Estimated by a model fitted to DFT

[estimated hybrid DFT (HSE06)] HfO2 [Pca21], Fe migration by the interstitial mechanism, polar orthorhombic, charge +3: migration barrier = 2.97 eV